Surrogate-model predictions

{"formula": "monoclinic HfO2", "sg": "P21/c", "case": "Ta on Hf's site next to interstitial Na", "xc": "estimated hybrid DFT (HSE06)", "binding energy ((Ta_Hf-Na_i)[0] from Ta_Hf[−] + Na_i[+], energy cost of separating the pair) [eV]": 0.56}
{"formula": "4H-carborundum", "case": "Cl-for-C substitution next to N at an interstitial site", "xc": "estimated hybrid DFT (HSE06)", "remark": "shallow levels aren't counted", "(2−/−) charge transition level above the VBM [eV]": 3.13}